Task: estimate the ML-HSE06 hybrid DFT result for V8Li2Cl6O23 (space group Cmm2, No. 35).
Answer: ε∞ 3.72

Q: What does ML-HSE06 hybrid DFT give for Rb3Se2S (space group P-62m, No. 189)?
A: The ε∞ is 3.16.

Q: What does ML-HSE06 hybrid DFT give for NaMgN (space group P4/nmm)?
A: The ε∞ is 4.39.

Q: What does ML-r2SCAN meta-GGA give for Al4GaP5 (space group Cmc2_1, No. 36)?
A: The electronic part of the relative permittivity at the r²SCAN level is 7.75.

Q: What does ML-HSE06 hybrid DFT give for Ra5Sr9Ca6Br40 (space group C2)?
A: The ε∞ is 3.06.

Q: What does ML-r2SCAN+U and HSE06 give for HfNi2O5 (space group P1, No. 1)?
A: The ε∞ is 6.37.

Q: What does ML-r2SCAN meta-GGA give for lanthanum phosphate (LaPO4) (space group Pnma, No. 62)?
A: The electronic part of the relative permittivity at the r²SCAN level is 3.29.

Task: estimate the ML-r2SCAN meta-GGA result for Sr3Ga2As2S2 (space group R-3m).
Answer: electronic part of the relative permittivity at the r²SCAN level 7.83